Properties predicted by machine learning for materials that may not exist (not simulated directly):

formula, symmetry, theory, permittivity at 633 nm (ε2)
LiMg₂Mn₂Sn₂Ru₃, P4/mmm, ML-r2SCAN, 19.3
Pd₂PtAl₃ intermetallic, Pmm2, ML-r2SCAN, 5.8
MgSc2N2, Immm, ML-r2SCAN, 5.4
Hf₂Ni₃Al intermetallic, P6₃/mmc, ML-r2SCAN, 26.1
titanium chromium gallium carbide (TiCrGaC), P3̄m1, ML-r2SCAN, 21.5
Sc4Ni5Zn, P4/mmm, ML-r2SCAN, 9.3
Ca₂La₂RhMg₂ intermetallic, C2/m, ML-r2SCAN, 12.7
Ba2Ag6Ga, C2/m, ML-r2SCAN, 13.9